ML estimates for materials that may not exist (not calculations):

Calculations on amorphous Ni74Y20Al6 oxide with ML-r2SCAN (remark: a learned potential made the glass) yield a static dielectric constant of 14.

With ML-r2SCAN, we obtain for amorphous Ti46La21Zr19Si14 oxide (remark: a learned potential made the glass) a static dielectric constant of 22.

With ML-r2SCAN, we obtain for amorphous In65W23Na12 oxide (remark: a learned potential made the glass) a static dielectric constant of 15.

With ML-r2SCAN, we obtain for amorphous MgO-SiO2-La2O3 (39.1 mol% SiO2 and 11.7 mol% La2O3, balance MgO) (remark: a learned potential made the glass) a static dielectric constant of 11.

With ML-r2SCAN, we obtain for amorphous As40Sb31Se17Te12 (remark: a learned potential made the glass) a static dielectric constant of 30.

With ML-r2SCAN, we obtain for amorphous Si0.66Y0.34O0.73N0.73 (remark: a learned potential made the glass) a static dielectric constant of 12.

With ML-r2SCAN, we obtain for amorphous HfO2-Al2O3-TiO2 (29 mol% Al2O3 and 3.9 mol% TiO2, balance HfO2) (remark: a learned potential made the glass) a static dielectric constant of 15.

With ML-r2SCAN, we obtain for amorphous Si77Al23 oxynitride with 18% N (remark: a learned potential made the glass) a static dielectric constant of 5.4.

Calculations on amorphous Ti96Y4 oxynitride with 23% N with ML-r2SCAN (remark: a learned potential made the glass) yield a static dielectric constant of 35.

Calculations on amorphous HfO2-GeO2-MgO-TiO2 (26 mol% GeO2, 21 mol% MgO and 6 mol% TiO2, balance HfO2) with ML-r2SCAN (remark: a learned potential made the glass) yield a static dielectric constant of 15.

Calculations on amorphous In64N36 (2.535 g/cc) with ML-r2SCAN (remark: a learned potential made the glass) yield a static dielectric constant of 21.

With ML-r2SCAN, we obtain for amorphous Se63Pb19Ta18 (remark: a learned potential made the glass) a static dielectric constant of 22.

With ML-r2SCAN, we obtain for amorphous Hf59La34Zr7 oxide (remark: a learned potential made the glass) a static dielectric constant of 22.

With ML-r2SCAN, we obtain for amorphous Si0.88Al0.12O1.07N0.58 (remark: a learned potential made the glass) a static dielectric constant of 5.8.

With ML-r2SCAN, we obtain for amorphous Si0.55Al0.45O1.25N0.35 (remark: a learned potential made the glass) a static dielectric constant of 6.8.

With ML-r2SCAN, we obtain for amorphous Se33Ge25S23Sb19 (remark: a learned potential made the glass) a static dielectric constant of 17.

With ML-r2SCAN, we obtain for amorphous Si0.92Mg0.08O0.59N0.89 (remark: a learned potential made the glass) a static dielectric constant of 7.3.

With ML-r2SCAN, we obtain for amorphous Al48Co42La10 oxide (remark: a learned potential made the glass) a static dielectric constant of 13.

Calculations on amorphous SiO2-Nb2O5 (32.5 mol% Nb2O5, balance SiO2) with ML-r2SCAN (remark: a learned potential made the glass) yield a static dielectric constant of 9.

Calculations on amorphous Al2O3-HfO2 (49.6 mol% HfO2, balance Al2O3) with ML-r2SCAN (remark: a learned potential made the glass) yield a static dielectric constant of 12.

With ML-r2SCAN, we obtain for amorphous Ta78H22 (2.319 g/cc) (remark: a learned potential made the glass) a static dielectric constant of 17.

Calculations on amorphous MgO/Al2O3-doped SiO2 (6.2 mol% MgO and 4.2 mol% Al2O3) with ML-r2SCAN (remark: a learned potential made the glass) yield a static dielectric constant of 4.3.

With ML-r2SCAN, we obtain for amorphous In2O3-HfO2-GeO2 (23.4 mol% HfO2 and 20.3 mol% GeO2, balance In2O3) (remark: a learned potential made the glass) a static dielectric constant of 16.

With ML-r2SCAN, we obtain for amorphous Al2O3-MgO-SiO2 (28.6 mol% MgO and 12.7 mol% SiO2, balance Al2O3) (remark: a learned potential made the glass) a static dielectric constant of 8.

Calculations on amorphous Ge37In32Zn17Si14 oxide with ML-r2SCAN (remark: a learned potential made the glass) yield a static dielectric constant of 11.

With ML-r2SCAN, we obtain for amorphous Al2O3-SiO2 (42.9 mol% Al2O3, balance SiO2) (remark: a learned potential made the glass) a static dielectric constant of 6.3.

With ML-r2SCAN, we obtain for amorphous Ta2O5/Al2O3-doped TiO2 (17.8 mol% Ta2O5 and 4.9 mol% Al2O3) (remark: a learned potential made the glass) a static dielectric constant of 24.

With ML-r2SCAN, we obtain for amorphous Sb51Te19S30 (remark: a learned potential made the glass) a static dielectric constant of 35.

Calculations on amorphous HfO2-SrO-TiO2 (16 mol% SrO and 10 mol% TiO2, balance HfO2) with ML-r2SCAN (remark: a learned potential made the glass) yield a static dielectric constant of 18.

With ML-r2SCAN, we obtain for amorphous Al69Hf14Zr9S8 oxide (remark: a learned potential made the glass) a static dielectric constant of 11.

With ML-r2SCAN, we obtain for amorphous Se71Ge22S7 (remark: a learned potential made the glass) a static dielectric constant of 7.4.

With ML-r2SCAN, we obtain for amorphous TiO2-BaO-GeO2 (34 mol% BaO and 16 mol% GeO2, balance TiO2) (remark: a learned potential made the glass) a static dielectric constant of 16.